{"formula": "Li2LaHP2O8", "sg": "P21, monoclinic", "xc": "ML-r2SCAN+U", "valence-band hole effective mass [m_e]": 9.1}
{"formula": "Fe2CaBaO5", "sg": "P1, triclinic", "xc": "ML-r2SCAN+U", "valence-band hole effective mass [m_e]": 1.51}